{"formula": "amorphous Si95Sc5 oxynitride with 21% N", "xc": "ML-DFT-r2SCAN", "remark": "a learned potential made the glass", "formation energy [eV/atom]": -2.5}